Estimates for ideal, clean interfaces

## film of Cu (111) [Fm3̄m] on Ge₂ON₂ (110) [Cmc2₁]
ML-r2SCAN+rVV10 results
remark: this method failed a lab check: work of separation
work per unit area to separate the interface into two free surfaces: 1.8 J/m2

## film of RbI (100) [Fm3̄m] on SiO₂ (001) [P4₃2₁2]
ML-r2SCAN+rVV10 results
work per unit area to separate the interface into two free surfaces: 1 J/m2

## film of Ir₃Ge₇ (110) [Im3̄m] on KNdS₂ (0001) [R3̄m]
ML-r2SCAN+rVV10 results
remark: this method failed a lab check: work of separation
work per unit area to separate the interface into two free surfaces: 0.4 J/m2

## I41/a ZrGeO4(001) on Pm-3m Ca3SnO(100)
ML-r2SCAN+rVV10 results
work per unit area to separate the interface into two free surfaces: 1.4 J/m2

## Pbam Ru5Si3(100) on Cmmm BiTi8O7(010)
ML-r2SCAN+rVV10 results
work per unit area to separate the interface into two free surfaces: 3.2 J/m2

## P6/mmm SrPd5(10-10) on Fm-3m Co2MnSi(111)
ML-r2SCAN+rVV10 results
work per unit area to separate the interface into two free surfaces: 3.9 J/m2

## film of TaSb₂ (101̄) [C2/m] on Bi₃Se₄ (0001) [R3̄m]
ML-r2SCAN+rVV10 results
work per unit area to separate the interface into two free surfaces: 0.7 J/m2

## Im-3m Cr(100) on P213 CoSi(100)
ML-r2SCAN+rVV10 results
work per unit area to separate the interface into two free surfaces: 3.3 J/m2

## film of Mo₃Te₄ (101̄1) [R3̄] on BN (100) [F4̄3m]
ML-r2SCAN+rVV10 results
remark: this method failed a lab check: work of separation
work per unit area to separate the interface into two free surfaces: 0.7 J/m2

## film of KCl (100) [Fm3̄m] on KErTe₂ (101̄1) [R3̄m]
ML-r2SCAN+rVV10 results
work per unit area to separate the interface into two free surfaces: 0.2 J/m2

## film of TaB (010) [Cmcm] on SiTe₂ (0001) [P3̄m1]
ML-r2SCAN+rVV10 results
work per unit area to separate the interface into two free surfaces: 3.5 J/m2

## P42/mnm RuO2(100) on I4/mmm Mn3Ga(001)
ML-r2SCAN+rVV10 results
work per unit area to separate the interface into two free surfaces: 4.1 J/m2

## film of TiSe₂ (0001) [P3̄m1] on CuAl (001) [C2/m]
ML-r2SCAN+rVV10 results
work per unit area to separate the interface into two free surfaces: 1.2 J/m2

## film of HfSi (001) [Pnma] on PtIn₂ (111) [Fm3̄m]
ML-r2SCAN+rVV10 results
work per unit area to separate the interface into two free surfaces: 1.9 J/m2

## Pt (001)/TiO2-terminated BaTiO₃ (001) interface
ML-r2SCAN+rVV10 results
remark: this method failed a lab check: a work of adhesion's change between two substrates
reversible work per unit area to separate the interface into two free surfaces: 1.5 J/m2

## C2/m As2Te3(001) on P-3m1 PtS2(0001)
ML-r2SCAN+rVV10 results
work per unit area to separate the interface into two free surfaces: 0.3 J/m2

## film of YB₁₂ (111) [Fm3̄m] on Ba₅Sb₄ (201) [Cmce]
ML-r2SCAN+rVV10 results
remark: this method failed a lab check: work of separation
work per unit area to separate the interface into two free surfaces: 1.7 J/m2

## Al (111)/Ni₂B (112) interface
ML-r2SCAN+rVV10 results
remark: this method has passed no lab check, and failed one on pairs that react
reversible work per unit area to separate the interface into two free surfaces: 4.1 J/m2

## film of Li₂CN₂ (101) [I4/mmm] on Ta₂O₅ (100) [C2/c]
ML-r2SCAN+rVV10 results
work per unit area to separate the interface into two free surfaces: 1 J/m2

## film of LuRh₂ (110) [Fd3̄m] on Ta₂N (101̄0) [P3̄1m]
ML-r2SCAN+rVV10 results
work per unit area to separate the interface into two free surfaces: 4.1 J/m2

## Fm-3m Co2MnGe(111) on I4/mcm TlInTe2(110)
ML-r2SCAN+rVV10 results
remark: this method failed a lab check: work of separation
work per unit area to separate the interface into two free surfaces: 2.1 J/m2

## film of NiSi₂ (110) [Fm3̄m] on BiFeO₃ (112̄0) [R3c]
ML-r2SCAN+rVV10 results
remark: this method failed a lab check: work of separation
work per unit area to separate the interface into two free surfaces: 2.1 J/m2

## Pm-3m HoMg(100) on R-3m CuCrO2(1-102)
ML-r2SCAN+rVV10 results
remark: this method failed a lab check: work of separation
work per unit area to separate the interface into two free surfaces: 2.6 J/m2

## film of Ta₂N (112̄1̄) [P3̄1m] on CoGa (110) [Pm3̄m]
ML-r2SCAN+rVV10 results
work per unit area to separate the interface into two free surfaces: 3.5 J/m2